Rough figures, taken from calculations and perturbed at random

compound; space group; case; theory; binding energy for W_Hf(+1) + O_i(-2) → W_Hf–O_i(-1) [eV]
monoclinic HfO2; P21/c; substitutional W on the Hf site with an extra O atom between lattice sites as its nearest neighbour; approximate HSE06; 0.81